Estimates, from a fitted model

# ML-estimated band gap energy [eV]; ML-estimated formation enthalpy [eV/atom]; ML-estimated bulk modulus [GPa]
P21/c NaGaF4: 8.5, -3.01, 49
BaSr2Si3O9: 6.6, -3.39, 80
Ba3Gd2P3.85Zr0.15S16 (Pbcn, no. 60): 3.3, -1.41, 35
Zn2Ge2SbAs3: 0.8, -0.18, 68
GaHg5InS8 (F-43m, no. 216): 1.6, -0.41, 52
Al0.31Ga0.69As (F-43m, no. 216): 1.8, -0.48, 75
TaInS4: 1.5, -0.90, 43
ZnIn2Se2.99Te1.01 (I-42m, no. 121): 1.7, -0.65, 37